Surrogate-model predictions for known or invented materials (not simulated directly).

Calculations on KCuAl(PO4)2 [P21/c] with ML-r2SCAN shifted to the HSE06 gap yield a static index of refraction (electronic only) of 1.591.

Calculations on SrEu2F8 [Aem2] with ML-r²SCAN yield an electron density-of-states effective mass of 21.7 m0.

With ML-r2SCAN+rVV10, we obtain for ZnBe2Se3 [Cc] (300 K) a frequency below which phonons contribute 90% of κL of 124 cm-1.

Calculations on KAlS4 [P21/c] with ML-HSE yield an estimated minimum vertical gap between the valence and conduction bands of 3.29 eV.